1. amorphous Sb58S17Te13Se12: ML-r2SCAN with HSE06's shift (remark: a learned potential made the glass; this method failed a lab check) estimated E_Tauc 0.52 eV
2. a-Ge0.52Te0.3S0.18: ML-r2SCAN with HSE06's shift (remark: a learned potential made the glass; this method failed a lab check) estimated E_Tauc 0.44 eV
3. a-Y0.33Al0.28Si0.27B0.12O1.64: ML-r2SCAN with HSE06's shift (remark: a learned potential made the glass; this method failed a lab check) estimated E_Tauc 6.27 eV
4. a-Si0.57B0.28Ta0.15O1.94: ML-r2SCAN with HSE06's shift (remark: a learned potential made the glass; this method failed a lab check) estimated E_Tauc 5.64 eV
5. amorphous Si56Y32Ca12 oxide: ML-r2SCAN with HSE06's shift (remark: a learned potential made the glass; this method failed a lab check) estimated E_Tauc 6.43 eV
6. a-Ge0.53Se0.28Ga0.19: ML-r2SCAN with HSE06's shift (remark: a learned potential made the glass; this method failed a lab check) estimated E_Tauc 0.71 eV
7. a-Ge0.34Ag0.34Te0.32: ML-r2SCAN with HSE06's shift (remark: a learned potential made the glass; this method failed a lab check) estimated E_Tauc 0.36 eV
8. amorphous Hf76Y24 oxide: ML-r2SCAN with HSE06's shift (remark: a learned potential made the glass; this method failed a lab check) estimated E_Tauc 5.49 eV
9. amorphous hafnium yttrium zirconium silicon oxynitride (Y/(Hf+Y+Zr+Si) = 0.23, Zr/(Hf+Y+Zr+Si) = 0.16, Si/(Hf+Y+Zr+Si) = 0.15, N/(N+O) = 0.16): ML-r2SCAN with HSE06's shift (remark: a learned potential made the glass; this method failed a lab check) estimated E_Tauc 4.14 eV
10. a-Nb0.83W0.17O2.58: ML-r2SCAN with HSE06's shift (remark: a learned potential made the glass; this method failed a lab check) estimated E_Tauc 4.04 eV
11. a-Ta0.51Si0.26Hf0.17Ti0.06O2.25: ML-r2SCAN with HSE06's shift (remark: a learned potential made the glass; this method failed a lab check) estimated E_Tauc 4.74 eV
12. a-As0.37Te0.34Ge0.19P0.1: ML-r2SCAN with HSE06's shift (remark: a learned potential made the glass; this method failed a lab check) estimated E_Tauc 0.59 eV
13. a-Hf0.73Zr0.19Ca0.08O1.92: ML-r2SCAN with HSE06's shift (remark: a learned potential made the glass; this method failed a lab check) estimated E_Tauc 5.37 eV
14. amorphous Au84Hf11La5 oxide: ML-r2SCAN with HSE06's shift (remark: a learned potential made the glass; this method failed a lab check) estimated E_Tauc 3.15 eV
15. amorphous Zr72Ag23La5 oxide: ML-r2SCAN with HSE06's shift (remark: a learned potential made the glass; this method failed a lab check) estimated E_Tauc 4.31 eV
16. a-In0.64Se0.25Ge0.11: ML-r2SCAN with HSE06's shift (remark: a learned potential made the glass; this method failed a lab check) estimated E_Tauc 0.36 eV